Machine-learned estimates follow: all values approximate what the named method would give, and none is a calculation or measurement. Some random noise has been added.

Entry for the Zr_i defect at the interface between ErSb and Si(110) (remark: an idealized interface): ML-r2SCAN segregation energy (dopant energy at the best interface site minus that inside the semiconductor) = -2.8 eV.
The table lists the ML-r2SCAN interface segregation energy for a single B atom replacing Si at the Si(001) face beneath a layer of amorphous La2O3 (remark: an idealized interface; a learned potential made the glass) as about -1.13 eV.
As for an interface between Pt3Pb and Si(001) containing an interstitial Mn atom (remark: an idealized interface), the dopant segregation energy with ML-r2SCAN comes out at -1.3 eV.
In ML-r2SCAN, the segregation energy (dopant energy at the best interface site minus that inside the semiconductor) associated with a substitutional Be atom where ErSb meets SiGe(110) (remark: an idealized interface) is about -0.5 eV.
Note that the ML-r2SCAN segregation energy (final minus initial energy as the dopant leaves the semiconductor interior for the best interface site) for an interface between Ti5Si3 and Ge(001) containing the Sc_i defect (remark: an idealized interface) is -2.1 eV.
ML-r2SCAN puts the segregation energy for the N_Ge substitutional defect in the interfacial region of EuSi2 (ThSi2 type)/Ge(110) (remark: an idealized interface) at -4.2 eV.
According to ML-r2SCAN, the segregation energy (minimum dopant energy over interface sites minus its energy within the semiconductor) for N on the Si sublattice at the Hf/Si(110) interface (remark: an idealized interface) equals -2.8 eV.
The entry for a substitutional Mg atom where amorphous Si0.9Ge0.1O2 meets Si(001) (remark: an idealized interface; a learned potential made the glass) records the ML-r2SCAN segregation energy per atom (most stable interface position minus a position inside the semiconductor) as -2.4 eV.
Based on ML-r2SCAN, the interfacial dopant segregation energy for H at an interstitial site at the interface of amorphous Ga2O3 on Ge(001) (remark: an idealized interface; a learned potential made the glass) is estimated at -2.4 eV.
The best-site segregation energy (interface minus semiconductor interior) for the Na/Si(001) heterointerface hosting one N atom in an interstitial position (remark: an idealized interface), according to ML-r2SCAN, is -1.7 eV.
The ML-r2SCAN data give the segregation energy (final minus initial energy as the dopant leaves the semiconductor interior for the best interface site) for Mo3Si (A15) on Ge(111) with the Se_Ge substitutional defect at the interface (remark: an idealized interface) as -2.6 eV.
